Q: What does ML-hybrid DFT (HSE06) give for Li5TcH8 (space group Cmmm)?
A: The predicted band gap is 2.12 eV.

Task: estimate the ML-r2SCAN+rVV10 with HSE06 band edges result for 1L-MoS2/VS2 (remark: this method failed a lab check).
Answer: electron barrier 1.34 eV

Task: estimate the ML-r2SCAN with HSE06's shift result for amorphous (Sn0.67Ge0.33)O2 (remark: a learned potential made the glass; this method failed a lab check).
Answer: predicted Tauc gap 2.54 eV

Q: What does ML-r2SCAN+rVV10 give for amorphous Si34.3B3.8O37.1N24.8 (remark: a learned potential made the glass)?
A: The density is 2.53 g/cm³.

Q: What does ML-DFT (r2SCAN) give for Zn2TiO4(001) surface (space group P4122) (from the bulk band edges)?
A: The ionization potential is 6.32 eV.

Task: estimate the ML-r2SCAN+rVV10 result for GaF3(0001) [R-3c] with a ThCu2P2(10-11) [P-3m1] overlayer, fit 2 (remark: this method failed a lab check).
Answer: work of separation 1.29 J/m²

Task: estimate the ML-hybrid DFT (HSE06) result for ScY4N5 (space group Cmc21).
Answer: predicted band gap 1.20 eV

Task: estimate the ML-r2SCAN+rVV10 result for Co2SiTe7Pt2 (space group P-3).
Answer: shear modulus 33.1 GPa

Q: What does ML-r2SCAN+rVV10 give for RhTa3S6 (space group P-1)?
A: The plasma frequency is 1.59 eV.

Task: estimate the ML-r2SCAN+rVV10 result for Rb6ZnS4 (space group P63mc).
Answer: predicted band gap 2.16 eV

Task: estimate the ML-DFT (r2SCAN) result for V2H on CdSe(0001).
Answer: interface energy 0.42 J/m²

Task: estimate the ML-r2SCAN+rVV10 result for InVO4(011) [Cmcm] with a Cr3C2(001) [Pnma] overlayer, fit 2 (remark: this method failed a lab check).
Answer: work of separation 2.20 J/m²

Q: What does ML-r2SCAN+rVV10 with HSE06 band edges give for Ga(010) on AlF3(01−12) (rhombohedral trifluoride structure)?
A: The electron barrier is 2.35 eV.

Q: What does ML-r2SCAN+rVV10 give for AgGaTe2(110) [I-42d] with a MoSi2(001) [I4/mmm] overlayer (remark: this method failed a lab check)?
A: The work of separation is 1.15 J/m².

Q: What does ML-r2SCAN+rVV10 give for CsPtGa2(01-14) surface (space group P-3m1)?
A: The work function is 2.72 eV.

Task: estimate the ML-DFT (r2SCAN) result for Hf2Mn9Al (space group P4/mmm).
Answer: plasma frequency 2.28 eV